# Properties predicted by machine learning (not simulated directly)

non-crystalline 81SiO$_2$-15.5Nb$_2$O$_5$-3.6La$_2$O$_3$ (mol%) by ML-r2SCAN (remark: a learned potential made the glass) => static dielectric constant 7.09
chalcopyrite silver gallium ditelluride, (110)-oriented surface by an ML model of the study of adsorption in HSE06+D4 (starting from r²SCAN's structures) => adsorption energy of CO by HSE06+D4 -0.31 eV
La$_2$CuGe$_2$As$_4$Pd$_9$ [C2/m, #12], (20$\bar{1}$)-oriented surface by ML-r2SCAN => work function 4.28 eV
TiSb$_2$ on a β-Ga$_2$O$_3$(100) substrate by ML-r²SCAN with HSE06 band edges (remark: this method failed a lab check) => electron barrier 0.34 eV
Ag [Fm-3m], dilute La solute by ML-r2SCAN => heat of solution from its element 0.04 eV
WCu$_7$ [P$\bar{6}$m2, #187] by ML-PBEsol => resistivity at 300 K 13.0 μΩ cm
TlCr on amorphous HfO2 by ML-r2SCAN (remark: a learned potential made the glass; this method failed a lab check) => effective work function 3.90 eV
Sc$_4$H$_{13}$C$_{17}$N$_3$O$_6$ [I$\bar{4}$2m, #121] by ML-HSE06 => electronic permittivity 3.15